Surrogate-model predictions

We ran ML-HSE06 on the B_Ge-Sb_Ge pair in rutile GeO2 (space group P42/mnm) (remark: shallow levels aren't counted) and found that its ε(+1/0) measured down from the conduction band edge is 3.49 eV.
We ran ML-HSE06 on Cu on In's site next to Li on In's site in bixbyite In2O3 (space group Ia-3) (remark: shallow levels aren't counted) and found that its ε(+1/0) measured down from the conduction band edge is 2.06 eV.
When strontium in place of one silicon atom next to interstitial copper in quartz (SiO2) (space group P3221) is calculated with ML-predicted HSE06 (remark: shallow levels aren't counted), the +2/+1 thermodynamic level below the CBM is 7.24 eV.
We ran ML-predicted HSE06 on a vacancy of Sr next to interstitial N in tetragonal SrTiO3 (remark: shallow levels aren't counted) and found that its transition level below conduction band (-2/-3) is 0.84 eV.
When the nearest-neighbour configuration of Si occupying one W site and the Zr-on-W substitution in bulk 2H-WSe2 is calculated with surrogate HSE06 (remark: shallow levels aren't counted), the transition level below conduction band (-2/-3) is 0.17 eV.
We ran ML-HSE06 on the 1NN complex of C occupying one O site with Sc on the Al sublattice in θ-Al2O3 (remark: shallow levels aren't counted) and found that its depth of the 0/-1 level below the CBM is 2.93 eV.
We ran ML-predicted HSE06 on a F_i interstitial beside tin replacing a hafnium atom in HfSiO4 (space group I41/amd) (remark: shallow levels aren't counted) and found that its energy of the +1/0 transition below the conduction band bottom is 6.46 eV.
When the nearest-neighbour configuration of the Na-on-La substitution and F on the O sublattice in hexagonal La2O3 is calculated with ML-HSE06 (remark: shallow levels aren't counted), the +1/-1 thermodynamic level below the CBM is 4.31 eV.
When the Sn-on-O substitution immediately neighbouring Ge substituting for Sn in rutile SnO2 is calculated with ML-predicted HSE06 (remark: shallow levels aren't counted), the charge transition level (+4/+2) below the conduction band minimum is 1.32 eV.
When the Be_Mo-Te_S pair in 2H-MoS2 is calculated with ML-predicted HSE06 (remark: shallow levels aren't counted), the distance of the -1/-2 level below the conduction band is 0.62 eV.
When Ta substituting for Ga beside substitutional O on the Sb sublattice in zinc-blende GaSb (space group F-43m) is calculated with ML-predicted HSE06 (remark: shallow levels aren't counted), the 0/-1 thermodynamic level below the CBM is 0.38 eV.